Properties predicted by machine learning for materials that may not exist (not first-principles results):

formula & space group & method & energy of formation [eV per atom] \\
\hline
Tc$_{2}$Os$_{7}$C & P$\bar{6}$m2, hexagonal & ML-r²SCAN & 0.0 \\